ML estimates for materials that may not exist (not calculations).

When gallium (010)/α-In<sub>2</sub>Se<sub>3</sub> monolayer (octahedral indium down) is calculated with ML-r²SCAN+rVV10, the ideal work of separation (unrelaxed) is 1.82 J m⁻².
When monolayer WSSe (S side down) on Ca2N is calculated with ML-r²SCAN+rVV10, the ideal work of separation (unrelaxed) is 1.66 J m⁻².
We ran ML-r²SCAN+rVV10 on Cu<sub>3</sub>Au (111)/arsenene monolayer and found that its ideal work of separation (unrelaxed) is 1.07 J m⁻².
When monolayer BiOCl on IrO2(110) is calculated with ML-r²SCAN+rVV10, the ideal work of separation (unrelaxed) is 0.82 J m⁻².
When aluminum (111)/molybdenum ditelluride monolayer is calculated with ML-r²SCAN+rVV10, the ideal work of separation (unrelaxed) is 0.43 J m⁻².
When silver (100)/lead iodide monolayer is calculated with ML-r²SCAN+rVV10, the ideal work of separation (unrelaxed) is 0.40 J m⁻².
We ran ML-r²SCAN+rVV10 on tantalum disulfide/bismuth oxyiodide monolayer and found that its ideal work of separation (unrelaxed) is 0.25 J m⁻².
We ran ML-r²SCAN+rVV10 on copper (110)/palladium diselenide monolayer and found that its ideal work of separation (unrelaxed) is 1.90 J m⁻².
We ran ML-r²SCAN+rVV10 on niobium (100)/hafnium disulfide monolayer and found that its ideal work of separation (unrelaxed) is 2.96 J m⁻².
When antimony (0001)/gallium telluride monolayer is calculated with ML-r²SCAN+rVV10, the ideal work of separation (unrelaxed) is 0.21 J m⁻².
We ran ML-r²SCAN+rVV10 on niobium disulfide/phosphorene monolayer and found that its ideal work of separation (unrelaxed) is 0.36 J m⁻².
We ran ML-r²SCAN+rVV10 on monolayer GaTe on Ga(010) and found that its ideal work of separation (unrelaxed) is 0.41 J m⁻².
When copper (111)/WSi<sub>2</sub>N<sub>4</sub> monolayer is calculated with ML-r²SCAN+rVV10, the ideal work of separation (unrelaxed) is 0.45 J m⁻².
When graphite/bismuth oxychloride monolayer is calculated with ML-r²SCAN+rVV10, the ideal work of separation (unrelaxed) is 0.25 J m⁻².
We ran ML-r²SCAN+rVV10 on AuIn<sub>2</sub> (111)/WSSe monolayer (Se side down) and found that its ideal work of separation (unrelaxed) is 0.39 J m⁻².
When Ti<sub>2</sub>CCl<sub>2</sub>/α-In<sub>2</sub>Se<sub>3</sub> monolayer (octahedral indium down) is calculated with ML-r²SCAN+rVV10, the ideal work of separation (unrelaxed) is 0.24 J m⁻².
When monolayer SnSe2 on Fe(110) is calculated with ML-r²SCAN+rVV10, the ideal work of separation (unrelaxed) is 5.06 J m⁻².
When aluminum (110)/WSSe monolayer (Se side down) is calculated with ML-r²SCAN+rVV10, the ideal work of separation (unrelaxed) is 0.48 J m⁻².
We ran ML-r²SCAN+rVV10 on arsenic (0001)/bismuth oxyiodide monolayer and found that its ideal work of separation (unrelaxed) is 0.23 J m⁻².
We ran ML-r²SCAN+rVV10 on monolayer WSSe (S side down) on Td-WTe2 and found that its ideal work of separation (unrelaxed) is 0.26 J m⁻².
When hafnium ditelluride/platinum disulfide monolayer is calculated with ML-r²SCAN+rVV10, the ideal work of separation (unrelaxed) is 0.24 J m⁻².
We ran ML-r²SCAN+rVV10 on Td-WTe<sub>2</sub>/hafnium disulfide monolayer and found that its ideal work of separation (unrelaxed) is 0.25 J m⁻².
We ran ML-r²SCAN+rVV10 on Ta<sub>2</sub>Se/hafnium diselenide monolayer and found that its ideal work of separation (unrelaxed) is 0.38 J m⁻².
When monolayer GaTe on Sc(0001) is calculated with ML-r²SCAN+rVV10, the ideal work of separation (unrelaxed) is 2.90 J m⁻².